Estimates, from a fitted model

For each compound: ML-estimated highest phonon frequency [wavenumbers]; ML-estimated shear modulus [GPa]; ML-estimated Debye temperature θ_D [K]; ML-estimated thermal expansion coefficient [10⁻⁶/K]
B9Te4S9I4Cl3, 1003 9 181 19.9
Ru5Si3, 453 100 430 10.0
CaLa2Si2O8, 960 55 485 8.6
Cs2GeBr6 (Fm-3m, #225), 236 6.1 120 39.8
Ta2MnZn2Ir2O12, 825 54 349 5.5
V3TeS3Cl, 411 30 282 14.9
TaSeClO3, 843 25 235 13.2
Cs2KLu2GaS6, 351 18 207 19.4
SrMo(SiO3)2, 1039 54 496 9.4
Cd3TeS3Br, 328 14 179 15.8
KEuRuO4, 691 46 356 11.1
Lu6InSb2, 176 37 199 12.3
CaTi2NiO6, 778 90 606 10.9
samarium orthoantimonate, 749 66 427 7.3
SmAlAu2, 218 24 174 14.9
Cd0.79Mn0.21Se, 218 15 181 4.5
Ge2H2O3, 2121 13 281 20.1
Mg0.91Fe0.09O, 533 120 861 11.4
Sr2Co0.329Fe0.141Ni0.5Te0.94O6, 753 54 404 11.1
Sr3As2O8, 877 41 388 14.4
potassium calcium trifluoride, 376 28 419 21.5
diyttrium tritelluride (R-3m, #166), 175 21 205 11.9
Y3Co5O12 (Ia-3d, #230), 729 90 571 8.2
Mo1.8W0.2Se4, 358 35 253 8.7